# A fitted model's guesses for known or invented materials

## amorphous hafnium barium oxynitride (Ba/(Hf+Ba) = 0.23, N/(N+O) = 0.36)
ML-r2SCAN+rVV10 results
remark: a learned potential made the glass
formation energy: -2.88 eV/atom

## amorphous Te0.52Si0.39Se0.09
ML-r2SCAN+rVV10 results
remark: a learned potential made the glass
formation energy: -0.01 eV/atom

## amorphous Al0.31Hf0.3Ta0.2La0.19O1.85
ML-r2SCAN+rVV10 results
remark: a learned potential made the glass
formation energy: -3.46 eV/atom

## amorphous Zr0.86Ta0.14
ML-r2SCAN results
remark: a learned potential made the glass
formation energy: 0.17 eV/atom

## amorphous Si0.55Nb0.39Al0.06O2.17
ML-r2SCAN+rVV10 results
remark: a learned potential made the glass
formation energy: -2.91 eV/atom

## amorphous silicon aluminum hafnium oxynitride (Al/(Si+Al+Hf) = 0.27, Hf/(Si+Al+Hf) = 0.24, N/(N+O) = 0.11)
ML-r2SCAN+rVV10 results
remark: a learned potential made the glass
formation energy: -2.95 eV/atom

## amorphous Zr0.72N0.28 (1.807 g/cm3)
ML-r2SCAN+rVV10 results
remark: a learned potential made the glass
formation energy: -0.92 eV/atom

## amorphous In0.5Mg0.32Sn0.18O1.43
ML-r2SCAN+rVV10 results
remark: a learned potential made the glass
formation energy: -2.06 eV/atom

## amorphous P37Se63
ML-r2SCAN+rVV10 results
remark: a learned potential made the glass
formation energy: 0.01 eV/atom

## amorphous La0.49Ca0.4P0.11O1.41
ML-r2SCAN+rVV10 results
remark: a learned potential made the glass
formation energy: -3.42 eV/atom

## amorphous Fe0.61Ta0.15Mn0.14Mo0.1
ML-r2SCAN results
remark: a learned potential made the glass
formation energy: 0.20 eV/atom

## amorphous Se0.63As0.31S0.06
ML-r2SCAN+rVV10 results
remark: a learned potential made the glass
formation energy: 0.00 eV/atom

## amorphous Te71Ge22Hf7 oxide
ML-r2SCAN+rVV10 results
remark: a learned potential made the glass
formation energy: -1.40 eV/atom

## amorphous Fe0.74B0.14P0.12
ML-r2SCAN results
remark: a learned potential made the glass
formation energy: -0.06 eV/atom

## amorphous Hf0.56Mg0.24W0.2O1.96
ML-r2SCAN+rVV10 results
remark: a learned potential made the glass
formation energy: -3.20 eV/atom

## amorphous Fe0.71N0.21P0.08
ML-r2SCAN results
remark: a learned potential made the glass
formation energy: -0.02 eV/atom

## amorphous Si3H (2.124 g/cm3)
ML-r2SCAN+rVV10 results
remark: a learned potential made the glass
formation energy: 0.23 eV/atom

## amorphous Zr83Si11Hf6 oxide
ML-r2SCAN+rVV10 results
remark: a learned potential made the glass
formation energy: -3.59 eV/atom

## amorphous Ta0.71Ge0.23Ti0.06O2.35
ML-r2SCAN+rVV10 results
remark: a learned potential made the glass
formation energy: -2.77 eV/atom

## amorphous Ta0.79Ag0.15Se0.06
ML-r2SCAN+rVV10 results
remark: a learned potential made the glass
formation energy: 0.18 eV/atom

## amorphous Sb31Ga32S37
ML-r2SCAN+rVV10 results
remark: a learned potential made the glass
formation energy: -0.37 eV/atom

## amorphous Zn0.81Ga0.19O1.1
ML-r2SCAN+rVV10 results
remark: a learned potential made the glass
formation energy: -1.64 eV/atom

## amorphous aluminum hafnium yttrium oxynitride (Hf/(Al+Hf+Y) = 0.36, Y/(Al+Hf+Y) = 0.19, N/(N+O) = 0.5)
ML-r2SCAN+rVV10 results
remark: a learned potential made the glass
formation energy: -2.50 eV/atom

## amorphous B0.72Nb0.15Zn0.13O1.59
ML-r2SCAN+rVV10 results
remark: a learned potential made the glass
formation energy: -2.47 eV/atom

## amorphous Fe0.61Si0.22Ta0.1Co0.07
ML-r2SCAN results
remark: a learned potential made the glass
formation energy: -0.08 eV/atom

## amorphous Te0.67Zn0.23Ga0.1
ML-r2SCAN+rVV10 results
remark: a learned potential made the glass
formation energy: -0.21 eV/atom

## amorphous Se71Si13Ga12Al4 oxide
ML-r2SCAN+rVV10 results
remark: a learned potential made the glass
formation energy: -1.47 eV/atom

## amorphous Co0.67Ni0.19Ta0.14
ML-r2SCAN results
remark: a learned potential made the glass
formation energy: 0.05 eV/atom

## amorphous La0.55Ti0.45O1.72
ML-r2SCAN+rVV10 results
remark: a learned potential made the glass
formation energy: -3.63 eV/atom

## amorphous Ge46Sb14Te26Se14
ML-r2SCAN+rVV10 results
remark: a learned potential made the glass
formation energy: 0.04 eV/atom

## amorphous Al66Ni17P17
ML-r2SCAN results
remark: a learned potential made the glass
formation energy: -0.26 eV/atom

## amorphous Ge31Sn22Se47
ML-r2SCAN+rVV10 results
remark: a learned potential made the glass
formation energy: -0.18 eV/atom